Estimates from a network trained on simulations:

| Compound | Method | Remark | Electron barrier [eV] |
|---|---|---|---|
| monolayer ZrS3 on Pb(100) | ML-r2SCAN+rVV10 with HSE06 band edges | this method failed a lab check | 0.1 |
| Au (111)/1L SnO | ML-r2SCAN+rVV10 with HSE06 band edges | this method failed a lab check | 1.5 |
| Bi (0001)/1L MoSi2N4 | ML-r2SCAN+rVV10 with HSE06 band edges | this method failed a lab check | 0.3 |
| Ru (0001)/1L SnSe2 | ML-r2SCAN+rVV10 with HSE06 band edges | this method failed a lab check | 0.3 |